Estimates, from a fitted model

Sr2BiSbO6 has a room-temperature ML-estimated direct gap of 4.11 eV.